Estimates, from a fitted model

pretty sure the ML-estimated bandgap of Ba8.007Sn2.043Ho0.7Bi7.249S24 is 1.2 electronvolts
In the case of YV3O9 (yttrium vanadium oxide), the room-temperature ML-estimated fundamental gap is 3.04 eV.
The ML-estimated thermal conductivity κ of YCu3Se4 (yttrium copper selenide) is of order 5.2 W m⁻¹ K⁻¹.
Inset: Al0.34Cd0.66Sb0.45Te0.55; ML-estimated band gap = 1.25 eV.
AgBiHfS4 (silver bismuth hafnium sulfide) datasheet
ML-estimated band gap (typ.): 1.71 electron volts
The ML-estimated volume per atom associated with Cmc21 Zn2FeNO2 is 12.48 Å³.
Table 1. Selected properties of Mn2MgRuO6 (manganese magnesium ruthenium oxide). ML-estimated fundamental band gap: 1.15 eV
Mn2.15Ir3Rh2P2 (manganese iridium rhodium phosphide)    ML-estimated Debye temperature θ_D    310 K